orthorhombic K₂S₃ (110) on a marcasite-type CuSe₂ (010) substrate | ML-r2SCAN+rVV10 | shortest distance across 2.8 Å
CsCl-type HoHg (110) on a C15 ScNi₂ (110) substrate | ML-r2SCAN+rVV10 | shortest distance across 2.6 Å